# Values estimated by a neural network for materials that may not exist (not first-principles results)

crystal	symmetry	system	theory	remark	result
aluminum tetraoxycarbide	Cmc21	nitrogen substitutional on carbon (N(C))	ML-DD-RSH-CAM	further charges may be stable	(+/0) thermodynamic transition level above the valence band edge 5.9 eV
RbMnPbF5	Cc	-	ML-r2SCAN+U	-	bulk modulus B0 41 GPa
interface of Si0.09375Ge0.90625 with In0.0625Al0.9375P0.5625Sb0.4375, strained to GaAs (001)	-	-	ML-HSE06+SOC	this method failed a lab check	conduction-band edge of the second layer above that of the first layer -0.2 eV
P42/mnm MgF2(110) on Fm-3m Au(110)	-	-	ML-r2SCAN+rVV10	this method failed a lab check	separation work 0.5 J/m2
V(110) on Nb2O5(110) (B-type pentoxide structure)	-	-	ML-r2SCAN+rVV10 with HSE06 band edges	-	barrier height ΦBn 0.2 eV
(111) CsTlSe4 surface	P1	-	ML-r2SCAN+rVV10	-	E_surf 0.2 J/m2
Cr(110) on an YAlO3(001) substrate	-	-	ML-r2SCAN+rVV10 with HSE06 band edges	-	barrier height ΦBn 2.9 eV
Fm-3m KF(100)/Pm-3m CsPbCl3(110)	-	-	ML-r2SCAN+rVV10 with HSE06 band edges	-	valence-band edge of the film above that of the substrate -3.5 eV